Neural-network predictions for possibly hypothetical materials.

With ML-RPBE, we obtain for the (100) surface of Ce2Ru3Ge3B4 (P4/mbm) an adsorption energy of CO by RPBE of -1.71 eV.
With ML-RPBE, we obtain for the (100) surface of Sc4CoGe3 (I4/mmm) an adsorption energy of CH3 by RPBE of 0.04 eV.
Calculations on the (101) Sr2Au5Ge3 surface (No. 72) with ML-r²SCAN yield an adsorption energy of H by r2SCAN of -0.15 eV.
Calculations on the (001) Y3AsSe3 surface (No. 11) with ML-r²SCAN yield an adsorption energy of H by r2SCAN of 0.72 eV.
Calculations on the (101) TaMnGe surface (No. 62) with ML-RPBE yield an adsorption energy of O by RPBE of -1.93 eV.
With ML-RPBE, we obtain for the (100) LaV2 surface (No. 227) an adsorption energy of N by RPBE of -2.46 eV.
Calculations on the (023) FrZn2Te2 surface (No. 2) with ML-RPBE yield an adsorption energy of O by RPBE of 0.99 eV.
With an ML model of the study of adsorption in HSE06+D4 (starting from r2SCAN's structures), we obtain for the (001) SrIrS3 surface (No. 62) an adsorption energy of N by HSE06+D4 of 1.38 eV.
Calculations on the (114) Ac3Pt4Ga4 surface (No. 71) with ML-r²SCAN yield an adsorption energy of CO by r2SCAN of -1.16 eV.
Calculations on the (110) CrOs3Pd5PtAu2 surface (No. 119) with ML-r²SCAN yield an adsorption energy of CO by r2SCAN of -2.09 eV.
With an ML model of the study of adsorption in HSE06 (starting from r2SCAN's structures), we obtain for the (104) TiZn2Fe7Au2 surface (No. 123) an adsorption energy of H by HSE06 of -0.84 eV.
Calculations on the (10-10) SrAl12O19 surface (No. 194) with ML-r²SCAN yield an adsorption energy of O by r2SCAN of 0.91 eV.
With an ML model of the study of adsorption in HSE06 (starting from r2SCAN's structures), we obtain for the (01-11) V5W4 surface (No. 164) an adsorption energy of O by HSE06 of -2.54 eV.
Calculations on the (111) surface of Na5Sn10P3N2 (Fm-3m) with ML-RPBE yield an adsorption energy of OH by RPBE of -0.60 eV.
Calculations on the (100) Ni3GaP surface (No. 221) with ML-RPBE yield an adsorption energy of CO by RPBE of -1.05 eV.
Calculations on the (010) InAlTe3 surface (No. 9) with an ML model of the study of adsorption in HSE06+D4 (starting from r2SCAN's structures) yield an adsorption energy of F by HSE06+D4 of -0.58 eV.
Calculations on the (001) surface of SrRh4P3 (P4/mmm) with ML-BEEF-vdW, on RPBE's structures yield an adsorption energy of CO by BEEF-vdW of -0.82 eV.
With ML-r²SCAN, we obtain for the (001) NbO2Cl surface (No. 85) an adsorption energy of F by r2SCAN of 1.94 eV.
Calculations on the (130) YGe2 surface (No. 65) with ML-r²SCAN yield an adsorption energy of CO by r2SCAN of -0.90 eV.
Calculations on the (130) surface of TiNiAl (Cmcm) with ML-RPBE yield an adsorption energy of H by RPBE of -0.74 eV.
Calculations on the (010) MgBe2Se3 surface (No. 9) with ML-RPBE yield an adsorption energy of H by RPBE of 1.66 eV.
Calculations on the (111) Zr2NbVSi2 surface (No. 115) with ML-r²SCAN yield an adsorption energy of F by r2SCAN of -2.66 eV.
Calculations on the (111) BaIrAs2 surface (No. 63) with ML-RPBE yield an adsorption energy of CO by RPBE of -1.61 eV.
With ML-r²SCAN, we obtain for the (100) Cu3SeTe4 surface (No. 215) an adsorption energy of O by r2SCAN of 1.61 eV.
With ML-RPBE, we obtain for the (101) Y3Mg4Au4 surface (No. 71) an adsorption energy of O by RPBE of -2.47 eV.
With ML-RPBE, we obtain for the (211) V2MoTa surface (No. 225) an adsorption energy of C by RPBE of 0.48 eV.
Calculations on the (110) Ca5Sm2Pt3Rh16 surface (No. 35) with an ML model of the study of adsorption in HSE06 (starting from r2SCAN's structures) yield an adsorption energy of N by HSE06 of -0.78 eV.
Calculations on the (11-20) Mn4Fe8Si3Mo3C3 surface (No. 160) with ML-RPBE yield an adsorption energy of H by RPBE of -0.65 eV.
Calculations on the (100) SrNiRh3 surface (No. 107) with ML-RPBE yield an adsorption energy of OOH by RPBE of 2.40 eV.
Calculations on the (110) surface of BeMg3Te4 (P-43m) with an ML model of the study of adsorption in HSE06+D4 (starting from r2SCAN+rVV10's structures) yield an adsorption energy of O by HSE06+D4 of 0.41 eV.
With an ML model of the study of adsorption in HSE06+D4 (starting from r2SCAN's structures), we obtain for the (001) Li2RhAl surface (No. 123) an adsorption energy of H by HSE06+D4 of -0.63 eV.
Calculations on the (2-1-12) surface of CsPbPuI6 (P312) with an ML model of the study of adsorption in HSE06+D4 (starting from r2SCAN's structures) yield an adsorption energy of CO by HSE06+D4 of -0.35 eV.